Estimates, from a fitted model

The room-temperature ML-estimated hardness for Nb5Si2.5Cd0.5 (P6_3/mcm) is approximately 10.9 GPa.